Machine-learning estimates, not calculations

Q: What does ML-predicted r2SCAN+rVV10 give for Ir2Si(001) deposited on LaRh(010)?
A: The work of interfacial separation is 3.24 J/m^2.

Task: estimate the ML-predicted r2SCAN+rVV10 result for ThSe(100) deposited on cubic GeTe(100) (remark: this method failed a lab check: work of separation).
Answer: work of interfacial separation 1.64 J/m^2

Q: What does ML-predicted r2SCAN+rVV10 give for KrF2(101) deposited on La2O2S(01-11)?
A: The work of interfacial separation is 1.28 J/m^2.

Q: What does ML-predicted r2SCAN+rVV10 give for CdZnTe2(100) [zincblende (110)] deposited on CaBr2(110)?
A: The work of interfacial separation is 0.25 J/m^2.

Q: What does ML-predicted r2SCAN+rVV10 give for La2BiO2(103) deposited on TiSi2(001) (Fddd)?
A: The work of interfacial separation is 1.6 J/m^2.

Q: What does ML-predicted r2SCAN+rVV10 give for InS(010) deposited on Ag2BaSnS4(010)?
A: The work of interfacial separation is 0.46 J/m^2.

Task: estimate the ML-predicted r2SCAN+rVV10 result for Ti2InN(0001) deposited on Ir2Si(001).
Answer: work of interfacial separation 5.56 J/m^2

Task: estimate the ML-predicted r2SCAN+rVV10 result for Cd(0001)/SnO2(101) (remark: this method failed a lab check: a work of adhesion's change between two substrates).
Answer: work of separation (WoS) 1.15 J/m^2

Task: estimate the ML-predicted r2SCAN+rVV10 result for Pnnm InS(010) on P-421m BaTe3(100).
Answer: work of interfacial separation 0.6 J/m^2

Q: What does ML-predicted r2SCAN+rVV10 give for CoSi2(110) deposited on FeNi(101)?
A: The work of interfacial separation is 4.14 J/m^2.

Task: estimate the ML-predicted r2SCAN+rVV10 result for Cs2SnCl6(100) deposited on polar orthorhombic ZrO2(100).
Answer: work of interfacial separation 0.29 J/m^2

Q: What does ML-predicted r2SCAN+rVV10 give for CuAlS2(110) deposited on zinc-blende BN(110)?
A: The work of interfacial separation is 0.94 J/m^2.

Q: What does ML-predicted r2SCAN+rVV10 give for Cs2Se3(010) deposited on Cu3NbSe4(100)?
A: The work of interfacial separation is 0.72 J/m^2.

Q: What does ML-predicted r2SCAN+rVV10 give for Fm-3m Ag(110) on P63/mmc Pt2Si3(0001)?
A: The work of interfacial separation is 1.99 J/m^2.

Q: What does ML-predicted r2SCAN+rVV10 give for Ti9Se2(010) deposited on PrPt2(100)?
A: The work of interfacial separation is 2.78 J/m^2.

Q: What does ML-predicted r2SCAN+rVV10 give for cubic GaN(111)A deposited on CaMg2N2(0001)?
A: The work of interfacial separation is 2.21 J/m^2.

Task: estimate the ML-predicted r2SCAN+rVV10 result for P63/mmc LiO(0001) on I-42d MgGeAs2(100).
Answer: work of interfacial separation 1.1 J/m^2

Q: What does ML-predicted r2SCAN+rVV10 give for Te(10-10) deposited on BaSi2O5(100)?
A: The work of interfacial separation is 0.29 J/m^2.

Q: What does ML-predicted r2SCAN+rVV10 give for I4/mmm Bi2O2Se(112) on F-43m ZnSe(110)?
A: The work of interfacial separation is 0.48 J/m^2.

Task: estimate the ML-predicted r2SCAN+rVV10 result for Cs2Se3(010) deposited on Ge(100).
Answer: work of interfacial separation 0.71 J/m^2

Task: estimate the ML-predicted r2SCAN+rVV10 result for TiAl(101) deposited on Pt2Ge(10-10).
Answer: work of interfacial separation 4.04 J/m^2

Task: estimate the ML-predicted r2SCAN+rVV10 result for Fddd Ag2SO4(011) on F-43m CuBr(110).
Answer: work of interfacial separation 0.55 J/m^2

Task: estimate the ML-predicted r2SCAN+rVV10 result for Pnma ZrPtGe(100) on Pbam Ca2SnO4(010) (remark: this method failed a lab check: work of separation).
Answer: work of interfacial separation 3.64 J/m^2

Q: What does ML-predicted r2SCAN+rVV10 give for FeRh(110) deposited on Zr5Te6(11-20)?
A: The work of interfacial separation is 2.21 J/m^2.

Task: estimate the ML-predicted r2SCAN+rVV10 result for trigonal GeO2(10-11) deposited on BaF2(110).
Answer: work of interfacial separation 0.93 J/m^2

Q: What does ML-predicted r2SCAN+rVV10 give for R-3m PtCoO2(0001) on Pm-3m ZrRu(111)?
A: The work of interfacial separation is 5.61 J/m^2.

Task: estimate the ML-predicted r2SCAN+rVV10 result for TaO2(101) deposited on LiZn(111).
Answer: work of interfacial separation 1.44 J/m^2

Task: estimate the ML-predicted r2SCAN+rVV10 result for Pm-3m ScAl3(111) on R-3m CuAlO2(01-12) (remark: this method failed a lab check: work of separation).
Answer: work of interfacial separation 1.27 J/m^2

Task: estimate the ML-predicted r2SCAN+rVV10 result for Pm-3n Nb3Pt(111) on Pm-3m TmIn3(111).
Answer: work of interfacial separation 3 J/m^2

Q: What does ML-predicted r2SCAN+rVV10 give for SrBi2Ta2O9(100) deposited on CaS(100)?
A: The work of interfacial separation is 1.16 J/m^2.

Task: estimate the ML-predicted r2SCAN+rVV10 result for Hf3Ge(100) deposited on ScB12(100).
Answer: work of interfacial separation 5.23 J/m^2

Q: What does ML-predicted r2SCAN+rVV10 give for Ni(001) on OsO2(110) (rutile structure) (remark: this method has passed no lab check, and failed one on pairs that react)?
A: The work of separation (WoS) is 2.85 J/m^2.